Crystal; Functional; d_min (film–substrate) [angstrom]
tetragonal tantalum arsenide (101)/trigonal titanium disulfide (0001) interface; ML-r2SCAN+rVV10; 2.37
tetragonal Zr₂Ni (101)/monoclinic scandium disilicate (110) interface; ML-r2SCAN+rVV10; 2.11
orthorhombic Ca₃Ti₂O₇ (100)/rhombohedral boron subphosphide (101̄1) interface; ML-r2SCAN+rVV10; 1.44
hexagonal cobalt (0001)/manganese monosilicide (100) (P2₁3) interface; ML-r2SCAN+rVV10; 2.25
P63/mmc Ti2AlC(0001) on I-42d CuGaTe2(103); ML-r2SCAN+rVV10; 2.55
cubic nickel disilicide (110)/titanium dioxide (100) (P4₂/mnm) interface; ML-r2SCAN+rVV10; 1.69
Cmcm YGe(001) on P63mc AlN(11-20); ML-r2SCAN+rVV10; 2.25
orthorhombic zirconium monogermanide (010)/monoclinic gallium oxide (100) interface; ML-r2SCAN+rVV10; 2.14
Fd-3m YRh2(100) on R3m InSe(0001); ML-r2SCAN+rVV10; 2.39
cubic platinum (111)/orthorhombic SrGa₂Te₄ (010) interface; ML-r2SCAN+rVV10; 2.61
cubic lithium oxide (111)/cubic aluminum arsenide (111)A interface; ML-r2SCAN+rVV10; 1.86
trigonal palladium ditelluride (0001)/orthorhombic titanium monoboride (001) interface; ML-r2SCAN+rVV10; 2.32
hexagonal ruthenium (0001)/orthorhombic indium monosulfide (101) interface; ML-r2SCAN+rVV10; 2.34
Fm-3m BaS(100) on Pnma SnSe(100); ML-r2SCAN+rVV10; 2.79
hexagonal chromium aluminum carbide (0001)/hexagonal molybdenum ditelluride (0001) interface; ML-r2SCAN+rVV10; 2.53
monoclinic gallium(III) selenide (010)/cubic sodium sulfide (110) interface; ML-r2SCAN+rVV10; 2.29
C2/m TiO(20-1) on Pm-3m RuAl(110); ML-r2SCAN+rVV10; 2.24
indium monoselenide (0001) (P6₃/mmc)/orthorhombic chromium tetraboride (100) interface; ML-r2SCAN+rVV10; 2.30
P-3m1 Pr2O2S(0001) on Fd-3m Ge(100), fit 2; ML-r2SCAN+rVV10; 1.92
tetragonal Y₂BiO₂ (001)/cubic calcium fluoride (111) interface; ML-r2SCAN+rVV10; 2.41
cubic cobalt (111)/cubic lanthanum nitride (100) interface; ML-r2SCAN+rVV10; 2.03
rhombohedral RbSmSe₂ (112̄0)/titanium disilicide (001) (Fddd) interface; ML-r2SCAN+rVV10; 2.57
orthorhombic scandium monosilicide (010)/tetragonal InGaP₂ (112) [zincblende (110)] interface; ML-r2SCAN+rVV10; 2.51
R-3m Bi(0001) on P21/c La2SiO5(100); ML-r2SCAN+rVV10; 2.95
Fm-3m LiCl(100) on Fm-3m K2SnCl6(110); ML-r2SCAN+rVV10; 2.71
tetragonal pentaniobium trisilicide (110)/cubic gallium nitride (100) interface; ML-r2SCAN+rVV10; 1.94
cubic magnesium oxide (100)/rhombohedral lithium tantalate (112̄0) interface; ML-r2SCAN+rVV10; 1.97
Im-3m Nb(110) on I4/mcm TiSb2(101); ML-r2SCAN+rVV10; 2.68
hexagonal lanthanum bromide (101̄0)/cubic strontium oxide (100) interface, lattice match 2; ML-r2SCAN+rVV10; 3.26
Pm-3m PbTiO3(100) on P-3m1 HfTe2(0001); ML-r2SCAN+rVV10; 3.18
P42/m La2Pd2O5(110) on Pnma SrCaSn(001); ML-r2SCAN+rVV10; 2.22
rhombohedral Mo₃Te₄ (101̄1)/tetragonal cobalt(II) fluoride (100) interface; ML-r2SCAN+rVV10; 2.33